{"formula": "Cu2CdSnTe4", "sg": "I-4", "xc": "ML-r2SCAN+rVV10", "remark": "without LO-TO splitting", "top zone-centre optical mode [cm-1]": 186}
{"formula": "Nb3Ge/SiGe (100) interface", "xc": "ML-r2SCAN", "interface energy per unit area [J m-2]": 0.67}
{"formula": "TmAg3O6", "sg": "P3_121", "xc": "ML-r2SCAN", "modulus of elasticity in shear [GPa]": 40.2}
{"formula": "mu-Ta7Co6", "case": "(11-26) slab", "xc": "ML-r2SCAN", "surface energy per unit area [J m-2]": 2.95}
{"formula": "Ga29Ge45Te7S19 glass (at.%)", "xc": "ML-r2SCAN+rVV10", "remark": "a learned potential made the glass", "E-modulus [GPa]": 72}
{"formula": "Ba3Sr3W2N8", "sg": "Pm", "xc": "ML-HSE06", "estimated band gap [eV]": 3.03}
{"formula": "Sc3FeC3", "sg": "Cmcm", "xc": "ML-r2SCAN", "Drude plasma frequency [eV]": 2.07}
{"formula": "Y2Ge2O7", "sg": "P-43m", "xc": "ML-HSE06", "electronic contribution to the dielectric constant": 3.56}
{"formula": "Sr2HgBi2", "sg": "Cmc2_1", "xc": "ML-r2SCAN", "estimated band gap [eV]": 0.00}
{"formula": "TlEuCl3", "sg": "R3c", "xc": "ML-HSE06", "estimated band gap [eV]": 2.94}
{"formula": "GeO2–Al2O3–TiO2 glass (69.3 mol% GeO2, 13.6 mol% Al2O3, 17 mol% TiO2)", "xc": "ML-r2SCAN", "remark": "a learned potential made the glass", "ε(0)": 7.9}
{"formula": "Cu3Au(111) on W2C(111) (ζ-Fe2N structure)", "xc": "ML-r2SCAN+rVV10", "remark": "this method failed a lab check", "ideal work of separation (W_sep) [J m-2]": 3.04}
{"formula": "Cu3Au(111) on NaCl(001) (rock salt structure)", "xc": "ML-r2SCAN+rVV10 with HSE06 band edges", "n-type Schottky barrier [eV]": 3.18}
{"formula": "ZrPdAl", "sg": "P-62m", "case": "(10-10) slab", "xc": "ML-r2SCAN", "surface energy per unit area [J m-2]": 2.01}
{"formula": "KBa2AlO4", "sg": "Pmmn", "xc": "ML-r2SCAN", "enthalpy of formation [eV atom⁻¹]": -2.81}
{"formula": "amorphous Hf88La9Zr3 oxide", "xc": "ML-r2SCAN with HSE06's shift", "remark": "a learned potential made the glass; this method failed a lab check", "estimated Tauc gap [eV]": 5.46}
{"formula": "Dy3LaO6", "sg": "Pnma", "case": "(121) surface", "xc": "ML-r2SCAN", "surface energy per unit area [J m-2]": 1.18}
{"formula": "In2O3–SiO2–Ga2O3 glass (46.3 mol% In2O3, 50.7 mol% SiO2, 3 mol% Ga2O3)", "xc": "ML-r2SCAN+rVV10", "remark": "a learned potential made the glass", "formation energy [eV atom⁻¹]": -2.22}
{"formula": "LiCu4O8", "sg": "C2/m", "xc": "ML-HSE06", "estimated band gap [eV]": 0.59}
{"formula": "MnLaSe2", "sg": "C2/m", "xc": "ML-r2SCAN, quasi-harmonic to first order", "mean linear thermal expansion coefficient at room temperature from r2SCAN [10⁻⁶/K]": 13.3}
{"formula": "a-Sc2Si2O7 on a 3C-SiC substrate", "xc": "ML-r2SCAN with hybrid band edges", "remark": "a learned potential made the glass; this method failed a lab check", "conduction band offset (Sc2Si2O7 relative to 3C-SiC) [eV]": 3.00}
{"formula": "MnCoP", "sg": "P-62m", "case": "neutral phosphorus-site vacancy (VP), P-rich limit", "xc": "ML-r2SCAN", "E_f [eV]": 2.54}
{"formula": "Ho2ScHfRu6Os2", "sg": "P3m1", "case": "(11-20) slab", "xc": "ML-r2SCAN", "vacuum work function [eV]": 4.09}
{"formula": "Pt (001) in contact with MoSi-ended Mo5Si3 (110)", "xc": "ML-r2SCAN+rVV10", "remark": "this method failed a lab check", "ideal work of separation (W_sep) [J m-2]": 5.18}
{"formula": "Rb3Ag3Sb2", "sg": "R-3m", "case": "native antimony interstitial (Sb_i)", "xc": "ML-r2SCAN+rVV10 with HSE06 band edges", "remark": "further charges may be stable", "E(0/1-) - E_VBM [eV]": 1.07}
{"formula": "amorphous B76Mg17Al7 oxide", "xc": "ML-r2SCAN+rVV10", "remark": "a learned potential made the glass", "E-modulus [GPa]": 51.4}
{"formula": "Hg0.125Zn0.875S0.5625Te0.4375/In0.75Al0.25As0.625P0.375 heterojunction (substrate: InP(001))", "xc": "ML-HSE06 + SOC", "remark": "this method failed a lab check", "valence band lineup (Hg0.125Zn0.875S0.5625Te0.4375 measured from In0.75Al0.25As0.625P0.375) [eV]": -0.11}
{"formula": "Sr3YCrS6", "sg": "R-3c", "xc": "ML-r2SCAN", "electronic contribution to the dielectric constant": 5.65}
{"formula": "Tl2HgBr8", "sg": "C2/m", "case": "temperature: 300", "xc": "ML-r2SCAN+rVV10", "lattice contribution to the thermal conductivity at room temperature (directional average, single isotope per element, r2SCAN + BTE) [W/(m K)]": 0.319}
{"formula": "Li3BN2", "sg": "P2_1/c", "case": "nickel dopant on a lithium site (NiLi)", "xc": "ML-r2SCAN with HSE06 band edges", "remark": "further charges may be stable", "E(1+/0) - E_VBM [eV]": 2.28}
{"formula": "RbH3PO3I", "sg": "P2_1/c", "xc": "ML-r2SCAN", "modulus of elasticity in shear [GPa]": 6.0}
{"formula": "NbMn2", "sg": "P6/mmm", "case": "(10-11) surface", "xc": "ML-r2SCAN", "vacuum work function [eV]": 4.10}